These calculated values have been blurred a little, so none is exact

Formula  Space group  Case  Functional  Remark  Result
alpha-aluminum(III) oxide  R$\bar{3}$c, #167  $\mathrm{C_{Al}}$-$\mathrm{V_{Al}}$ complex  approximate DFT-HSE06  v_Al can rearrange into a lower defect  pairing energy for neutral defects (isolated defects minus complex) 4.85 eV
diamond-cubic germanium  Fd$\bar{3}$m, #227  $\mathrm{F_{i}}$-$\mathrm{F_{i}}$ complex  approximate DFT-HSE06  -  pairing energy for ($\mathrm{F_{i}}$-$\mathrm{F_{i}}$)′′ from $\mathrm{F_{i}}$′ + $\mathrm{F_{i}}$′ (isolated defects minus complex) -0.2 eV
anatase TiO2  I41/amd  Mg on Ti's site next to a vacancy of O  approximate DFT-HSE06  -  pairing energy for E$_{F}$ at the CBM (isolated defects minus complex) 0.3 eV
zinc-blende ZnTe  -  $\mathrm{V_{Te}}$-$\mathrm{H_{i}}$ complex  approximate DFT-HSE06  v_Te–H_i can rearrange into a lower defect; v_Te can rearrange into a lower defect  pairing energy for neutral defects (isolated defects minus complex) 1.69 eV
monoclinic ZrO2  P21/c  Ga on Zr's site next to a vacancy of O  approximate DFT-HSE06  -  pairing energy for neutral defects (isolated defects minus complex) 3.88 eV
alpha-quartz germanium(IV) oxide  P3$_{1}$21, #152  $\mathrm{H_{i}}$-$\mathrm{H_{i}}$ complex  approximate DFT-HSE06  -  pairing energy for ($\mathrm{H_{i}}$-$\mathrm{H_{i}}$)$^{••}$ from $\mathrm{H_{i}}^{•}$ + $\mathrm{H_{i}}^{•}$ (isolated defects minus complex) -0.23 eV
c-elemental silicon  -  $\mathrm{Ge_{Si}}$-$\mathrm{Ge_{Si}}$ complex  approximate DFT-HSE06  -  pairing energy for E$_{F}$ at the VBM (isolated defects minus complex) -0.1 eV
indium gallium zinc oxide (InGaZnO$_{4}$)  P2/m, #10  $\mathrm{Mg_{Zn}}$-$\mathrm{O_{i}}$ complex, an ordered alloy  approximate DFT-HSE06  -  pairing energy for ($\mathrm{Mg_{Zn}}$-$\mathrm{O_{i}}$)$^{•}$ from $\mathrm{Mg_{Zn}}^{×}$ + $\mathrm{O_{i}}^{•}$ (isolated defects minus complex) 0.35 eV
wurtzite AlN  P63mc  Si on Al's site next to a vacancy of Al  approximate DFT-HSE06  v_Al can rearrange into a lower defect  pairing energy for ($\mathrm{Si_{Al}}$-$\mathrm{V_{Al}}$)$^{••}$ from $\mathrm{Si_{Al}}^{•}$ + $\mathrm{V_{Al}}^{•}$ (isolated defects minus complex) -0.39 eV
alpha-quartz SiO2  P3221  B on Si's site next to B on Si's site  approximate DFT-HSE06  -  pairing energy for E$_{F}$ at midgap (isolated defects minus complex) -0.94 eV
ordered Hf$_{0.5}$Zr$_{0.5}$O$_{2}$  Pc, #7  $\mathrm{Sr_{Hf}}$-$\mathrm{V_{O}}$ complex, an ordered alloy  approximate DFT-HSE06  -  pairing energy for ($\mathrm{Sr_{Hf}}$-$\mathrm{V_{O}}$)′′′′ from $\mathrm{Sr_{Hf}}$′′ + $\mathrm{V_{O}}$′′ (isolated defects minus complex) -0.18 eV
zinc-blende indium monophosphide  F$\bar{4}$3m, #216  $\mathrm{S_{P}}$-$\mathrm{Sn_{In}}$ complex  approximate DFT-HSE06  -  pairing energy for ($\mathrm{S_{P}}$-$\mathrm{Sn_{In}}$)$^{×}$ from $\mathrm{S_{P}}^{•}$ + $\mathrm{Sn_{In}}^{•}$ + 2 e⁻ (isolated defects minus complex) -0.09 eV